Estimates for ideal, clean interfaces

We ran ML-estimated r2SCAN+rVV10 on a tetragonal Sn(101)/cubic Nb3Sn(110) stack and found that its work of separation is 3.5 J m⁻². We ran ML-estimated r2SCAN+rVV10 on a cubic AlAs(111)A/cubic Na2S(111) stack and found that its work of separation is 0.6 J m⁻². We ran ML-estimated r2SCAN+rVV10 on a hexagonal Yb3Si5(10-11)/cubic Mo3Ga(110) stack and found that its work of separation is 3.77 J m⁻². When Fm-3m K2SnCl6(110) on Fd-3m Ge(110) is calculated with ML-estimated r2SCAN+rVV10, the work of separation is 0.67 J m⁻². When a monoclinic Ta6S(10-1)/bcc V(110) stack is calculated with ML-estimated r2SCAN+rVV10, the work of separation is 4.36 J m⁻². We ran ML-estimated r2SCAN+rVV10 on Pm-3m Ti3InN(111) on F-43m SiC(111)B (remark: this method failed a lab check: work of separation) and found that its work of separation is 4.56 J m⁻². When Fm-3m PrH2(111) on Pm-3n V3Sb(110) is calculated with ML-estimated r2SCAN+rVV10, the work of separation is 2.79 J m⁻². When P63/mmc AlTi4N3(0001) on I-42d CuAlS2(101) is calculated with ML-estimated r2SCAN+rVV10 (remark: this method failed a lab check: work of separation), the work of separation is 2.63 J m⁻². We ran ML-estimated r2SCAN+rVV10 on Fm-3m NbN(100) on Immm V3B4(110) and found that its work of separation is 3.97 J m⁻². We ran ML-estimated r2SCAN+rVV10 on a rhombohedral CaMgC2O6(10-11)/α-Cr2O3(01-12) stack and found that its work of separation is 1.1 J m⁻². When Pmmn Cu3Al(021) on P21212 Pd7Se4(110) is calculated with ML-estimated r2SCAN+rVV10, the work of separation is 2.51 J m⁻². We ran ML-estimated r2SCAN+rVV10 on a cubic YPt3(100)/hexagonal YCu5(10-10) stack and found that its work of separation is 4.32 J m⁻².